Estimates from a network trained on simulations for real and hypothetical materials (not calculations)

[ML-DFT (r2SCAN)] Co3BO6 [R3]: predicted electronic band gap = 1.23 eV
[ML-DFT (r2SCAN)] Ti2MnIr2Ge2 [I-42d, No. 122]: G = 77 GPa
[an ML model of a learned potential] amorphous Ge31As11Te58: dens. = 5.25 g/cc
[ML-DFT (r2SCAN)] IrGa/AlN(0001) stack: interfacial energy σ = 1.73 J/m^2
[ML-DD-RSH-CAM] K2Na2Gd4Nb2O13 [C2/c, No. 15], N_O defect (remark: further charges may be stable): acceptor ionization energy (0/-) = 3.03 eV
[ML-hybrid DFT (HSE06)] YSc2ZnFe [Pmm2, No. 25]: predicted electronic band gap = 0.00 eV
[ML-r2SCAN+rVV10 with HSE06 band edges] Ti3C2Cl2/1L SnS (remark: this method failed a lab check): Schottky barrier to the conduction band = 1.63 eV
[ML-r2SCAN+rVV10 with HSE06 band edges] CsCl(110) on an InP(111)A substrate, fit 4: valence band offset ΔE_v (positive if lower in InP) = -2.98 eV